Rough figures, taken from calculations and perturbed at random

Within approximate HSE06, the boron–fluorine complex (B(Si)–F(O)) in zircon-type hafnium silicate (remark: the host may rearrange around F_O(-1)) is found to have a complex binding energy for (B(Si)–F(O))⁻² formed from B(Si)⁻¹ + F(O)⁻¹ (isolated defects minus complex) of -0.46 eV.
The sulfur–silicon complex (S(N)–Si(B)) in BN (boron nitride) (F4̄3m) was studied in approximate HSE06, where its complex binding energy for EF at midgap (isolated defects minus complex) equals -2.32 eV.
Within approximate HSE06, O on F's site next to a vacancy of Ca in CaF2 (Fm-3m) (remark: the host may rearrange around O_F–v_Ca(-1); O_F–v_Ca can rearrange into a lower defect; the host may rearrange around v_Ca(0)) is found to have a complex binding energy for neutral pair from neutral constituents (isolated defects minus complex) of 0.83 eV.
The boron–phosphorus complex (B(Ge)–P(Ge)) in germanium-I was studied in approximate HSE06, where its complex binding energy for neutral pair from neutral constituents (isolated defects minus complex) equals 0.98 eV.
The carbon–vacancy complex (C(O)–Va(O)) in monoclinic zirconia was studied in approximate HSE06, where its complex binding energy for (C(O)–Va(O))⁰ formed from C(O)⁻² + Va(O)⁺² (isolated defects minus complex) equals 1.62 eV.
The carbon–scandium complex (C(Si)–Sc(Si)) in 4H-silicon carbide was studied in approximate HSE06, where its complex binding energy for (C(Si)–Sc(Si))⁻¹ formed from C(Si)⁰ + Sc(Si)⁻¹ (isolated defects minus complex) equals -0.02 eV.
The silicon–tin complex (Si(Ga)–Sn(Ga)) in beta-gallium oxide (C2/m) was studied in approximate HSE06, where its complex binding energy for EF at the CBM (isolated defects minus complex) equals -0.39 eV.
C on As's site next to a vacancy of Al in zinc-blende AlAs (F-43m) was studied in approximate HSE06 (remark: C_As–v_Al(0) can rearrange into a lower defect; C_As–v_Al can rearrange into a lower defect; v_Al can rearrange into a lower defect), where its complex binding energy for neutral pair from neutral constituents (isolated defects minus complex) equals -0.09 eV.
Within approximate HSE06, the indium–zinc complex (In(Si)–Zn(Si)) in diamond cubic silicon is found to have a complex binding energy for EF at the CBM (isolated defects minus complex) of 0.09 eV.
Within approximate HSE06, the nitrogen–silicon complex (N(As)–Si(As)) in zinc-blende gallium arsenide (F4̄3m) is found to have a complex binding energy for EF at the VBM (isolated defects minus complex) of -0.21 eV.
The strontium–hydrogen complex (Sr(Hf)–Hᵢ) in ordered Hf₀.₅Zr₀.₅O₂ (Pc) (an ordered alloy) was studied in approximate HSE06 (remark: the host may rearrange around Sr_Hf–H_i(+2); the host may rearrange around Sr_Hf(+1)), where its complex binding energy for (Sr(Hf)–Hᵢ)⁺² formed from Sr(Hf)⁺¹ + Hᵢ⁺¹ (isolated defects minus complex) equals 0.3 eV.
Within approximate HSE06, the fluorine–hydrogen complex (F(O)–Hᵢ) in corundum (alumina) is found to have a complex binding energy for (F(O)–Hᵢ)⁺² formed from F(O)⁺¹ + Hᵢ⁺¹ (isolated defects minus complex) of 0.02 eV.
Within approximate HSE06, the arsenic–silicon complex (As(N)–Si(Ga)) in wurtzite gallium nitride is found to have a complex binding energy for neutral pair from neutral constituents (isolated defects minus complex) of 0.24 eV.
Within approximate HSE06, the tellurium–vacancy complex (Te(Sb)–Va(Sb)) in zinc-blende gallium antimonide (remark: Te_Sb–v_Sb can rearrange into a lower defect; v_Sb(-1) can rearrange into a lower defect; v_Sb can rearrange into a lower defect) is found to have a complex binding energy for (Te(Sb)–Va(Sb))⁻² formed from Te(Sb)⁺¹ + Va(Sb)⁻¹ + 2 e⁻ (isolated defects minus complex) of 1.13 eV.
The phosphorus–phosphorus complex (P(S)–P(S)) in 2H-molybdenum disulfide was studied in approximate HSE06 (remark: P_S–P_S(0) has its parts in two layers), where its complex binding energy for (P(S)–P(S))⁰ formed from P(S)⁻¹ + P(S)⁻¹ + 2 h⁺ (isolated defects minus complex) equals 0.78 eV.
Within approximate HSE06, the hafnium–phosphorus complex (Hf(Si)–P(Si)) in beta-silicon nitride (remark: some electrons of Hf_Si(-2) may be the host's own) is found to have a complex binding energy for (Hf(Si)–P(Si))⁻³ formed from Hf(Si)⁻² + P(Si)⁻¹ (isolated defects minus complex) of 1.51 eV.
The boron–hydrogen complex (B(Si)–Hᵢ) in zinc-blende Si₀.₅Ge₀.₅ (F4̄3m) (an ordered alloy) was studied in approximate HSE06 (remark: B_Si–H_i(0) can rearrange into a lower defect; B_Si(-1) can rearrange into a lower defect), where its complex binding energy for (B(Si)–Hᵢ)⁰ formed from B(Si)⁻¹ + Hᵢ⁺¹ (isolated defects minus complex) equals 0.6 eV.
Within approximate HSE06, the lanthanum–nitrogen complex (La(Hf)–N(O)) in monoclinic hafnium oxide (P2₁/c) is found to have a complex binding energy for (La(Hf)–N(O))⁻² formed from La(Hf)⁻¹ + N(O)⁻¹ (isolated defects minus complex) of -0.32 eV.
Re on W's site next to interstitial H in 2H-WS2 (P63/mmc) was studied in approximate HSE06 (remark: the donor level of Re_W is probably too deep), where its complex binding energy for (Re(W)–Hᵢ)⁰ formed from Re(W)⁰ + Hᵢ⁰ (isolated defects minus complex) equals 1.07 eV.
Within approximate HSE06, the fluorine–gallium complex (F(O)–Ga(Sn)) in α-tin monoxide (P4/nmm) is found to have a complex binding energy for EF at the CBM (isolated defects minus complex) of 0.67 eV.
Within approximate HSE06, the nitrogen–hydrogen complex (N(O)–Hᵢ) in MgO (magnesium oxide) (Fm3̄m) is found to have a complex binding energy for EF at midgap (isolated defects minus complex) of 2.46 eV.
The sulfur–hydrogen complex (S(O)–Hᵢ) in α-quartz silica (P3₂21) was studied in approximate HSE06, where its complex binding energy for neutral pair from neutral constituents (isolated defects minus complex) equals 0.18 eV.
Within approximate HSE06, the nitrogen–vacancy complex (N(O)–Va(O)) in anatase titanium dioxide (I4₁/amd) (remark: N_O–v_O(+7) may not be converged; a level of N_O–v_O may be missing) is found to have a complex binding energy for (N(O)–Va(O))⁺⁷ formed from N(O)⁺⁵ + Va(O)⁺² (isolated defects minus complex) of -0.06 eV.
The silicon–hydrogen complex (Si(Zn)–Hᵢ) in B4 zinc oxide was studied in approximate HSE06, where its complex binding energy for neutral pair from neutral constituents (isolated defects minus complex) equals -0.48 eV.